Neural-network predictions for real and hypothetical materials (not simulated directly)

Compound  Space group  Functional  Remark  Result
a-In0.38Sn0.36Si0.26Ox  -  ML-r2SCAN with HSE06's shift  a learned potential made the glass; this method failed a lab check  predicted Tauc band gap 2.84 eV
cubic Mo3Si(100) on top of chalcopyrite AgInTe2(110), coincidence cell 2  -  ML-r2SCAN+rVV10 with HSE06 band edges  this method failed a lab check  Ec − EF at the interface 0.10 eV
rhombohedral Bi7Sn4Cu4Sr2As  #160  ML-r²SCAN  -  shear modulus G 21.8 GPa
amorphous gallium indium zinc oxide (In/(Ga+In+Zn) = 0.3, Zn/(Ga+In+Zn) = 0.15)  -  ML-r2SCAN+rVV10  a learned potential made the glass  tensile modulus 109 GPa